Estimated by a model fitted to DFT

* Zn(0001)/wolframite-type ZnWO$_{4}$(010) interface: ML-predicted r2SCAN+rVV10 (remark: this method failed a lab check: a work of adhesion's change between two substrates) work of separation 0.42 J/m²
* Cmcm HfSi2(001) on Fd-3m Ge(100): ML-predicted r2SCAN+rVV10 (remark: this method failed a lab check: work of separation) work of separation 1.62 J/m²
* GaO$_{2}$H(100) [Pnma] covered by MgH$_{2}$(100) [P4$_{2}$/mnm]: ML-predicted r2SCAN+rVV10 work of separation 1.6 J/m²
* Bi$_{2}$O$_{2}$Se(101) [I4/mmm] covered by Sm$_{2}$O$_{2}$Te(101) [I4/mmm]: ML-predicted r2SCAN+rVV10 work of separation 1.5 J/m²
* CoGe(100) [C2/m] covered by CuAl(001) [C2/m]: ML-predicted r2SCAN+rVV10 work of separation 2.64 J/m²
* V(110)/FeSi-type RhSi(001) interface: ML-predicted r2SCAN+rVV10 (remark: this method has passed no lab check, and failed one on pairs that react) work of separation 4.4 J/m²
* Mg(0001) [P6$_{3}$/mmc] covered by ScNi$_{2}$(110) [Fd$\bar{3}$m]: ML-predicted r2SCAN+rVV10 work of separation 2.64 J/m²
* P63/mcm Hf5Si3(10-10) on Fm-3m PtIn2(110): ML-predicted r2SCAN+rVV10 work of separation 3.06 J/m²
* SnS$_{2}$(0001) [P$\bar{3}$m1] covered by OsAl$_{2}$(101) [I4/mmm]: ML-predicted r2SCAN+rVV10 work of separation 1.84 J/m²
* ErAuSn(110) [F$\bar{4}$3m] covered by LaCuO$_{3}$(11$\bar{2}$0) [R$\bar{3}$c]: ML-predicted r2SCAN+rVV10 (remark: this method failed a lab check: work of separation) work of separation 3.62 J/m²
* NaCl(110) [Fm$\bar{3}$m] covered by TlCl(100) [Pm$\bar{3}$m]: ML-predicted r2SCAN+rVV10 work of separation 0.25 J/m²
* P63mc CdSe(11-20) on Pm-3m Ca3BiN(110): ML-predicted r2SCAN+rVV10 work of separation 0.73 J/m²
* Fd-3m YPt2(110) on Fm-3m Ca(110): ML-predicted r2SCAN+rVV10 work of separation 2.68 J/m²
* NbAu$_{2}$(10$\bar{1}$0) [P6/mmm] covered by Ta$_{2}$Si(101) [I4/mcm]: ML-predicted r2SCAN+rVV10 work of separation 4.58 J/m²
* Pt$_{3}$Sn(111)/rock salt-type ScN(001) interface: ML-predicted r2SCAN+rVV10 (remark: this method failed its lab check) work of separation 1.55 J/m²
* Ca(111) [Fm$\bar{3}$m] covered by Pt(110) [Fm$\bar{3}$m]: ML-predicted r2SCAN+rVV10 work of separation 4.16 J/m²
* HfO$_{2}$(010) [Pbca] covered by YZn(110) [Pm$\bar{3}$m]: ML-predicted r2SCAN+rVV10 (remark: this method failed a lab check: work of separation) work of separation 1.86 J/m²
* PdSi(101) [Pnma] covered by Ru$_{4}$Si$_{3}$(001) [Pnma]: ML-predicted r2SCAN+rVV10 work of separation 3.23 J/m²
* Cu$_{3}$VSe$_{4}$(110) [P$\bar{4}$3m] covered by ZrTe(10$\bar{1}$0) [P$\bar{6}$m2]: ML-predicted r2SCAN+rVV10 (remark: this method failed a lab check: work of separation) work of separation 0.56 J/m²
* AgGaSe$_{2}$(101) [I$\bar{4}$2d] covered by NaBr(110) [Fm$\bar{3}$m]: ML-predicted r2SCAN+rVV10 work of separation 0.32 J/m²
* R-3m MoB2(10-11) on Fm-3m YSe(100): ML-predicted r2SCAN+rVV10 work of separation 2.52 J/m²
* SrTl(100) [Pm$\bar{3}$m] covered by ZrGe(001) [Pnma]: ML-predicted r2SCAN+rVV10 work of separation 1.52 J/m²
* SrMg(110) [Pm$\bar{3}$m] covered by Cu$_{6}$Sn$_{5}$(100) [C2/c]: ML-predicted r2SCAN+rVV10 work of separation 1.77 J/m²
* ZrGeTe$_{4}$(010) [Cmc2$_{1}$] covered by Ti$_{3}$AlN(110) [Pm$\bar{3}$m]: ML-predicted r2SCAN+rVV10 (remark: this method failed a lab check: work of separation) work of separation 2.42 J/m²
* Fm-3m Fe3Al(110) on Fm-3m BaO(100): ML-predicted r2SCAN+rVV10 (remark: this method failed a lab check: work of separation) work of separation 1.32 J/m²
* AgCd$_{2}$GaS$_{4}$(100) [Pmn2$_{1}$] covered by Ti$_{9}$Se$_{2}$(010) [Pbam]: ML-predicted r2SCAN+rVV10 (remark: this method failed a lab check: work of separation) work of separation 1.75 J/m²
* Co(100) [Fm$\bar{3}$m] covered by Ti$_{2}$InN(0001) [P6$_{3}$/mmc]: ML-predicted r2SCAN+rVV10 work of separation 5.32 J/m²
* La(0001) [P6$_{3}$/mmc] covered by Cd(10$\bar{1}$1) [P6$_{3}$/mmc]: ML-predicted r2SCAN+rVV10 work of separation 2.02 J/m²
* Cmcm HfSi2(010) on Pnma Cd2GeAs4(001): ML-predicted r2SCAN+rVV10 (remark: this method failed a lab check: work of separation) work of separation 1.85 J/m²
* P6/mmm ZrB2(10-11) on I4/mmm Th2N2Te(101): ML-predicted r2SCAN+rVV10 (remark: this method failed a lab check: work of separation) work of separation 1.1 J/m²
* LaNi$_{2}$(111) [Fd$\bar{3}$m] covered by LiPd(0001) [P$\bar{6}$m2]: ML-predicted r2SCAN+rVV10 work of separation 2.9 J/m²
* GaF$_{3}$(0001) [R$\bar{3}$c] covered by PrPt$_{2}$(111) [Fd$\bar{3}$m]: ML-predicted r2SCAN+rVV10 (remark: this method failed a lab check: work of separation) work of separation 3.03 J/m²